{"compound": "NbNi3Ag2", "space_group": "P4/mmm, No. 123", "method": "ML-DFT (r2SCAN)", "Drude plasma energy ħΩ_p [eV]": 4.4}
{"compound": "Ca5Fe3", "space_group": "I4/mcm", "method": "ML-DFT (r2SCAN)", "estimated E_gap [eV]": 0.0}
{"compound": "ZrTeSe", "space_group": "P3m1", "method": "ML-r2SCAN+D4", "estimated E_gap [eV]": 0.0}
{"compound": "SrCdZn2F8", "space_group": "Cmmm", "method": "ML-DFT (r2SCAN)", "remark": "without LO-TO splitting", "highest optical phonon frequency at Γ [cm^-1]": 471}
{"compound": "Hg0.0625Zn0.9375Se/In0.125Al0.375Ga0.5As on Ge(110)", "method": "ML-HSE06 + SOC", "remark": "this method failed a lab check", "VBO (Hg0.0625Zn0.9375Se relative to In0.125Al0.375Ga0.5As) [eV]": -0.7}
{"compound": "amorphous Al17.5Si13.8La6O62.8", "method": "ML-DFT (r2SCAN)", "remark": "a learned potential made the glass", "estimated band gap including tail states [eV]": 4.3}
{"compound": "amorphous Ta12.4Ti7.7Sc7Al6.4O66.5", "method": "ML-DFT (r2SCAN)", "remark": "a learned potential made the glass", "static k value": 19}
{"compound": "MgV2F12", "space_group": "R-3, No. 148", "method": "ML-r2SCAN+U+rVV10", "electron effective mass [m₀]": 25}